{"formula": "Na2Ca3Mo2N7", "sg": "C2/c", "xc": "ML-r²SCAN + spin-orbit coupling", "spin splitting ΔE_VB [meV]": 0.00}
{"formula": "Sr3OsO7", "sg": "P4/mbm", "xc": "ML-r²SCAN + spin-orbit coupling", "spin splitting ΔE_VB [meV]": 0.00}